formula & symmetry & case & functional & remark & result \\
\hline
O7Sc2Zr2 & C2/m, #12 & - & ML-r²SCAN & - & static k value 12.8 \\
SiO2-Al2O3-Y2O3 glass (molar ratio 75:13.1:11.9) & - & - & ML-r²SCAN & a learned potential made the glass & per-atom formation energy -3.12 eV atom⁻¹ \\
hexagonal Ru(10-10) grown on orthorhombic ZrGeTe4(010) & - & - & ML-r²SCAN+rVV10 & this method failed a lab check & interfacial work of separation 2.01 J m⁻² \\
B3KN6Ra4 & Im-3m, #229 & - & ML-r²SCAN & - & hole mass 1.16 m₀ \\
LaGaAs8 & P-1 & - & ML-r²SCAN+rVV10 & - & shear modulus G 31.0 GPa \\
F2O3Te2 & P-1, #2 & In_Te center & ML-HSE & further charges may be stable & ε(+1/0) − Ev 1.36 eV \\
sulphur hexafluoride (SF6) & R-3, #148 & - & ML-r²SCAN+rVV10 & - & heat of formation -1.96 eV atom⁻¹ \\
CdCsLaTe3 & P2_1/c, #14 & (11-1) surface, from the bulk band edges & ML-HSE & - & valence band maximum below the vacuum level 4.91 eV \\
amorphous Al2O3 with a SiAl metal gate & - & - & ML-r²SCAN & a learned potential made the glass & work of adhesion Wad for rigid separation 1.95 J m⁻² \\
CuRhTa & P-62m, #189 & - & ML-r²SCAN & - & shear modulus G 80 GPa \\
CeNi2Sb2 & P4/nmm & Ni and Sb on each other's sites, charge: 0 & ML-r²SCAN & - & close anti-site pair energy 2.68 eV \\
ML h-BN contacted by Co(10-10) & - & - & ML-r²SCAN+rVV10 & - & work of adhesion W_adh for rigid separation 0.53 J m⁻² \\
amorphous Hf58Zr30Al12 oxynitride with 41% N & - & - & ML-r²SCAN with HSE06's shift & a learned potential made the glass; this method failed a lab check & predicted Eg (Tauc) 3.35 eV \\
amorphous Al2O3 with a LaZr metal gate & - & - & ML-r²SCAN & a learned potential made the glass & work of adhesion Wad for rigid separation 2.88 J m⁻² \\
ML MoSe2/amorphous La0.7B0.3O1.09N0.27 interface & - & - & ML-r²SCAN with hybrid band edges & a learned potential made the glass; this method failed a lab check & conduction-edge offset (La0.7B0.3O1.09N0.27 relative to MoSe2) 2.90 eV \\
Fm-3m LiF(100) on Fd-3m C(111) & - & - & ML-r²SCAN+rVV10 & this method failed a lab check & interfacial work of separation 0.55 J m⁻² \\
Pd & Fm-3m & dilute Fe solute & ML-r²SCAN & - & heat of solution with respect to the pure elemental solute -0.81 eV \\
Al2Ba6O15Pd3 & C2, #5 & (100) surface, from the bulk band edges & ML-r²SCAN & - & valence band maximum below the vacuum level 4.57 eV \\
Cmcm TaB(111) on P63/mmc MnTe(10-10) & - & - & ML-r²SCAN+rVV10 with HSE06 band edges & this method failed a lab check & electron barrier height 0.86 eV \\
Te47Se34Ge19 glass & - & - & ML-r²SCAN with HSE06's shift & a learned potential made the glass; this method failed a lab check & predicted Eg (Tauc) 0.92 eV \\
amorphous Y72Si28 oxide & - & - & ML-r²SCAN with HSE06's shift & a learned potential made the glass; this method failed a lab check & predicted Eg (Tauc) 5.78 eV \\
Ga0.35Sr0.29Y0.27Ti0.09O0.79N0.41 glass & - & - & ML-r²SCAN & a learned potential made the glass & per-atom formation energy -2.30 eV atom⁻¹ \\
Ba3GeO & R-3c, #167 & F_O center, in the growth that favours it most & ML-r²SCAN with HSE06 band edges & further charges may be stable & E_form (EF at midgap) 0.09 eV \\
P4Sm3Th & Cmmm, #65 & - & ML-r²SCAN & - & incompressibility 94 GPa \\
Re3Os13 & Amm2 & (100) surface & ML-r²SCAN & - & work function φ 5.14 eV \\
lanthanum borate (LaBO3) & R-3c, #167 & (10-14) surface & ML-r²SCAN+rVV10 & - & valence band maximum below the vacuum level 5.86 eV \\
BiInSeS2 & Cmc21 & S vacancy, in the growth that favours it most & ML-r²SCAN+rVV10 with HSE06 band edges & further charges may be stable & E_form (EF at midgap) 0.71 eV \\
RbAgF5 & Ibca & - & ML-r²SCAN & - & hole mass 0.56 m₀ \\
ML SnSe contacted by TaSe2 & - & - & ML-r²SCAN+rVV10 & - & work of adhesion W_adh for rigid separation 0.42 J m⁻² \\
amorphous Bi40Te36Pb12Ti12 oxide & - & - & ML-r²SCAN+rVV10 & a learned potential made the glass & density 6.97 g/cm3 \\
Mg4RhCu & P4/mmm & - & ML-HSE & - & predicted energy gap 0.00 eV \\
Te47S42Zn6Ag5 glass & - & - & ML-r²SCAN with HSE06's shift & a learned potential made the glass; this method failed a lab check & predicted Eg (Tauc) 0.60 eV \\